Estimated by a model fitted to DFT

| Crystal | Functional | Remark | Result |
|---|---|---|---|
| γ-Ni(100)/rhombohedral B6As(10-11) interface | estimated r2SCAN+rVV10 | this method failed a lab check: work of separation | separation work 3.43 J/m^2 |
| P63/mmc Ru(0001) on P4/mmm FePd(101) | estimated r2SCAN+rVV10 | - | separation work 4.67 J/m^2 |
| P63/mmc K3P(0001) on P4/nmm LaSF(001) | estimated r2SCAN+rVV10 | - | separation work 0.41 J/m^2 |
| cubic ScB12(111)/γ-Ni(110) interface | estimated r2SCAN+rVV10 | - | separation work 5.06 J/m^2 |
| orthorhombic CuTe(001)/hexagonal InGaO3(10-10) interface | estimated r2SCAN+rVV10 | this method failed a lab check: work of separation | separation work 0.36 J/m^2 |
| Immm Na2PtO2(011) on R-3c LaAlO3(10-14) | estimated r2SCAN+rVV10 | - | separation work 0.76 J/m^2 |
| cubic Laves phase YRh2(100)/face-centered cubic Au(100) interface | estimated r2SCAN+rVV10 | - | separation work 3.59 J/m^2 |
| CrB-type TaB(010)/orthorhombic YSi(010) interface | estimated r2SCAN+rVV10 | - | separation work 2.85 J/m^2 |
| cubic Mo3Ge(100)/cubic ZrRu(100) interface | estimated r2SCAN+rVV10 | - | separation work 4.61 J/m^2 |
| C11b TaNi2(112)/cubic BP(110) interface | estimated r2SCAN+rVV10 | this method failed a lab check: work of separation | separation work 3.45 J/m^2 |
| cubic ScPt(110)/rhombohedral Ba3As2O8(01-12) interface | estimated r2SCAN+rVV10 | this method failed a lab check: work of separation | separation work 1.26 J/m^2 |
| cubic BaF2(110)/cubic FeSi(110) interface | estimated r2SCAN+rVV10 | - | separation work 0.64 J/m^2 |
| WC-type ZrTe(10-11)/cubic ScAl3(111) interface | estimated r2SCAN+rVV10 | - | separation work 2.24 J/m^2 |
| fcc Cu(110)/1T-PtTe2(0001) interface | estimated r2SCAN+rVV10 | - | separation work 1.51 J/m^2 |
| cubic Ge(110)/tetragonal AgAlS2(101) interface | estimated r2SCAN+rVV10 | - | separation work 1.08 J/m^2 |
| Ca(111)/PtSi(011) interface | estimated r2SCAN+rVV10 | this method has passed no lab check, and failed one on pairs that react | ideal work of separation (W_sep) 2.64 J/m^2 |